These calculated values have been blurred a little, so none is exact

crystal; symmetry; case; theory; remark; result
4H-SiC; -; one S atom in place of a host C atom paired with an extra H atom between lattice sites at nearest-neighbour distance; approximate HSE06; -; Fermi-level-dependent binding energy at mid-gap 1.61 eV
h-BN; P63/mmc; substitutional Mg on the B site as a nearest neighbour of the N vacancy; approximate HSE06; -; neutral-state association energy 6.09 eV
BAs; -; -3 state of vacancy-mediated La_B (V_B partner), zinc-blende; approximate r2SCAN; -; migration barrier (in all three dimensions) 3.17 eV
zinc-blende AlAs; -; one O atom in place of a host As atom with the O_As substitutional defect as its nearest neighbour; approximate HSE06; the host may rearrange around O_As–O_As(0); neutral complex dissociation energy 2.09 eV
β-Ga2O3; -; Al in place of one Ga atom paired with Ca on the Ga site; approximate HSE06; -; binding energy with pair and constituents neutral 0.3 eV
alpha-quartz SiO2; P3221; nearest-neighbor pair of Sn in place of one Si atom and substitutional S on the O sublattice; approximate HSE06; the host may rearrange around S_O–Sn_Si(-1); transition level below conduction band (0/-1) 1.99 eV
wurtzite GaN; -; Sc_Ga substitution paired with a Ga_i interstitial; approximate HSE06; the host may rearrange around Sc_Ga–Ga_i(0); binding energy of the neutral pair 1.09 eV
bixbyite Sc2O3; -; F_O-V_Sc complex; approximate HSE06; "the host may rearrange around F_O–v_Sc(+2); the host may rearrange around v_Sc(+1)"; fixed-charge binding energy (q = +2) 0.66 eV
zircon-type ZrSiO4; -; La at a Zr site next to an O vacancy; approximate HSE06; -; binding energy of the pair in charge state -2 0.2 eV
α-Al2O3; R-3c; 1NN complex of the V_Al defect with substitutional C on the Al site; approximate HSE06; "C_Al–v_Al(-3) may not be converged; C_Al–v_Al(-4) may not be converged"; transition level above valence band (-3/-4) 6.62 eV
hexagonal La2O3; -; N on the O sublattice in the first coordination shell of a vacant O site; approximate HSE06; "the host may rearrange around N_O–v_O(+8); N_O–v_O(+8) may not be converged; N_O(+6) may not be converged; a level of N_O–v_O may be missing"; binding energy for N_O(+6) + v_O(+2) → N_O–v_O(+8) -0.91 eV
diamond-cubic Ge; Fd-3m; nearest-neighbor pair of Sn in place of one Ge atom and N replacing a Ge atom; approximate HSE06; -; binding energy of the complex formed via N_Ge(-1) + Sn_Ge(0) → N_Ge–Sn_Ge(-1) 0.51 eV